# A fitted model's guesses for known or invented materials (not calculations)

According to ML-r2SCAN with HSE06 band edges, the Vac_{Bi} defect in Bi6HfO8(VO4)2 (#5) (in the growth that favours it most) (remark: further charges may be stable) has a formation energy with Fermi level in mid gap of 2.0 eV.